1. RhAu2Zn [P4/mmm, No. 123]: ML-HSE06 predicted band gap 0.0 eV
2. N2H2O4 [P21/c, No. 14]: ML-HSE06 predicted band gap 5.1 eV
3. KRb2Cd3InBi2F18 [P42nm, No. 102]: ML-HSE06 predicted band gap 5.6 eV
4. BiCuSe [P213, No. 198]: ML-HSE06 predicted band gap 0.1 eV
5. Sr3PH4C3N3 [C2/m]: ML-HSE06 predicted band gap 3.1 eV
6. MgIn2N2 [R-3m, No. 166]: ML-GW (G0W0 from r2SCAN) predicted band gap 1.1 eV
7. ZnInF6 [R-3]: ML-HSE06 predicted band gap 0.0 eV
8. MgSe [P63mc, No. 186]: an ML model of an optimally tuned hybrid with spin-orbit coupling predicted band gap 4.6 eV
9. K2Li3Ag5F10 [Cmme]: ML-HSE06 predicted band gap 2.9 eV
10. BaZn18Ge3Se25 [Cmce]: ML-HSE06 predicted band gap 1.8 eV
11. TiSi26C27 [F-43m, No. 216]: ML-HSE06 predicted band gap 2.2 eV
12. Ag3Ba3GaAs4 [P63mc, No. 186]: ML-DD-r2SCANH with spin-orbit coupling predicted band gap 0.5 eV
13. YCu2ScS4 [P2/m, No. 10]: an ML model of an optimally tuned hybrid with spin-orbit coupling predicted band gap 2.2 eV
14. NaBaBO3 [C2/m, No. 12]: ML-DD-RSH-CAM with spin-orbit coupling predicted band gap 7.7 eV
15. AlF3 [P42/m, No. 84]: ML-HSE06 predicted band gap 10.0 eV
16. BaYZn2In5Ni2 [P21/c]: ML-HSE06 predicted band gap 0.0 eV
17. W2MoSe6 [P63/mcm]: ML-GW (G0W0 from r2SCAN) predicted band gap 1.5 eV
18. Cu2ZnTiTe3S [Cm, No. 8]: ML-DD-r2SCANH with spin-orbit coupling predicted band gap 1.0 eV
19. FrPbF3 [Pm-3m, No. 221]: ML-HSE06 predicted band gap 3.8 eV
20. Sc3CSF [P-3, No. 147]: ML-HSE06 predicted band gap 0.0 eV
21. Sr3As2O8 [R-3m]: ML-DD-RSH-CAM with spin-orbit coupling predicted band gap 8.2 eV
22. Sc3Sb2Se [Immm, No. 71]: ML-HSE06 predicted band gap 0.0 eV
23. C6H18Cl4MgN2 [P21/c]: ML-HSE06 predicted band gap 6.8 eV
24. Li4Ca3Lu2Cu2C4O18 [P2/c, No. 13]: ML-HSE06 predicted band gap 3.6 eV
25. Na12Pr4Se9S3 [P4/n, No. 85]: ML-HSE06 (remark: 4f levels left out) predicted band gap 2.9 eV
26. Ni2F3 [Imm2, No. 44]: ML-HSE06 predicted band gap 3.6 eV
27. ThAs2O7 [Cmcm, No. 63]: ML-HSE06 predicted band gap 5.8 eV
28. K5Mo4SbO16 [P-1]: ML-HSE06 predicted band gap 4.5 eV
29. TaVO3F4 [P3m1, No. 156]: ML-HSE06 predicted band gap 4.4 eV
30. Ra2CaCl6 [Ibam, No. 72]: ML-HSE06 predicted band gap 6.4 eV
31. Si2Te [Cmcm]: ML-HSE06 predicted band gap 0.0 eV
32. Mg5SnV12S36 [C2/m]: ML-HSE06 predicted band gap 0.3 eV